Estimates for ideal, clean interfaces

Sn(100)/Sr-terminated orthorhombic perovskite-type SrHfO3(101) stack; surrogate r2SCAN+rVV10 (remark: this method failed a lab check: a work of adhesion's change between two substrates); W_sep: 0.78 J m⁻²
B6P(10-11)/BaSb2O6(10-11); surrogate r2SCAN+rVV10; W_sep: 2.63 J m⁻²
HgCdO2(100)/AuBr(001); surrogate r2SCAN+rVV10; W_sep: 0.3 J m⁻²
Cu3Au(100)/ZnGa2O4(100); surrogate r2SCAN+rVV10 (remark: this method failed a lab check: work of separation); W_sep: 1.94 J m⁻²
AuSn4(110)/Al(111); surrogate r2SCAN+rVV10; W_sep: 1.34 J m⁻²
Cmcm Ca3VN3(010) on Fddd RuGa2(010); surrogate r2SCAN+rVV10; W_sep: 1.53 J m⁻²
LaSF(001)/CuInO2(11-20); surrogate r2SCAN+rVV10; W_sep: 0.88 J m⁻²
TaN(11-20) [P-62m]/Cs(100); surrogate r2SCAN+rVV10; W_sep: 1.06 J m⁻²
Cu3AsS4(010)/MgCl2(0001); surrogate r2SCAN+rVV10; W_sep: 0.2 J m⁻²
Pd(100)/Y4C5(110); surrogate r2SCAN+rVV10; W_sep: 3.37 J m⁻²
P6/mmm ZrB2(10-11) on R-3m PtCoO2(0001); surrogate r2SCAN+rVV10; W_sep: 5.69 J m⁻²
PtSi(101)/Pt(100); surrogate r2SCAN+rVV10; W_sep: 3.92 J m⁻²
Pm-3m Ti3AlC(100) on Pnma Ca2Ge(100); surrogate r2SCAN+rVV10 (remark: this method failed a lab check: work of separation); W_sep: 1.52 J m⁻²
Co2MnSi(110)/KNiF3(100); surrogate r2SCAN+rVV10 (remark: this method failed a lab check: work of separation); W_sep: 1.1 J m⁻²
WSi2(001)/CdTe(110); surrogate r2SCAN+rVV10 (remark: this method failed a lab check: work of separation); W_sep: 0.87 J m⁻²
ScS(100)/BaI2(100); surrogate r2SCAN+rVV10 (remark: this method failed a lab check: work of separation); W_sep: 0.39 J m⁻²
Ag2SiO3(010)/rhombohedral Al2O3(01-12); surrogate r2SCAN+rVV10; W_sep: 1.21 J m⁻²
Ir(111)/Ca4Bi2O(001); surrogate r2SCAN+rVV10 (remark: this method failed a lab check: work of separation); W_sep: 1.98 J m⁻²
AlAs(110)/V2MoO8(010); surrogate r2SCAN+rVV10; W_sep: 1.45 J m⁻²
Pm-3m TbMg(100) on Cmcm LaRh(111); surrogate r2SCAN+rVV10; W_sep: 1.86 J m⁻²
Fe(110)/Ga2O3(0001) (corundum type) stack; surrogate r2SCAN+rVV10 (remark: this method failed a lab check: a work of adhesion's change between two substrates); W_sep: 1.88 J m⁻²
Pm-3m CuAu3(110) on I-42m Cu2WS4(001); surrogate r2SCAN+rVV10 (remark: this method failed a lab check: work of separation); W_sep: 0.93 J m⁻²
Pm-3m FeRh(111) on P21/c Co2Al9(101); surrogate r2SCAN+rVV10; W_sep: 3.8 J m⁻²
Cmcm AgCuS(110) on Fm-3m NaCl(100); surrogate r2SCAN+rVV10; W_sep: 0.45 J m⁻²